We used a machine-learned model to estimate what the named method would give for every value below; these are not calculations or measurements. Some random noise has been added.

According to ML-estimated r2SCAN, the dopant segregation energy for RhGa on Si(111) with one Nb atom in an interstitial position at the interface (remark: an idealized interface) equals -2.0 eV.
Checked the ML-estimated r2SCAN interfacial dopant segregation energy for one Mn atom in an interstitial position at the buried interface of Ta2C (relaxed from COD 8101059)-covered Si(001) (remark: an idealized interface) and got -2.6 eV.
With exchange and correlation described by ML-estimated r2SCAN, the best-site segregation energy (interface minus semiconductor interior) for substitutional Zn at the Ti/Si(001) interface (remark: an idealized interface) is -2.30 eV.
Based on ML-estimated r2SCAN, the interface segregation energy (referenced to the dopant inside the semiconductor, negative if the best interface site attracts it) for B on the Si sublattice at the interface of Y2In on Si(111) (remark: an idealized interface) is estimated at about -1.34 eV.
Applied to a single F interstitial sitting between the amorphous Ho0.7Si0.3O1.41N0.16 film and the Ge(001) surface (remark: an idealized interface; a learned potential made the glass), ML-estimated r2SCAN gives the best-site segregation energy (interface minus semiconductor interior) as -2.35 eV.
The bulk-to-interface transfer energy (dopant energy at the best interface site minus that in the semiconductor) for an interstitial N atom placed at the Nb-on-Si(001) interface (remark: an idealized interface), according to ML-estimated r2SCAN, is -2.91 eV.
Q: What is the ML-estimated r2SCAN interfacial segregation energy (energy at the preferred interface site, taking the semiconductor interior as zero) for the Ti_i defect at the interface that Ge(110) forms with Sb (remark: an idealized interface)? A: -1.3 eV.
Note that the ML-estimated r2SCAN dopant segregation energy (best interface site relative to the semiconductor interior, negative if the interface is preferred) for an extra O atom between lattice sites at the boundary between SiGe(001) and a film of Ca5Ge3 (relaxed from COD 1525750) (remark: an idealized interface) is -2.4 eV.
The bulk-to-interface segregation energy that ML-estimated r2SCAN assigns to the TaC/Ge(110) heterointerface hosting a single Li interstitial (remark: an idealized interface) is -0.7 eV.
The ML-estimated r2SCAN result for the interface segregation energy of one B atom in an interstitial position where Nb3Ge meets Ge(110) (remark: an idealized interface) is -3.5 eV.
Note that the ML-estimated r2SCAN energy of segregation (dopant at the optimal interface site minus dopant in the semiconductor) for Sb substituting for Si where PtGe2 meets Si(110) (remark: an idealized interface) is -0.9 eV.
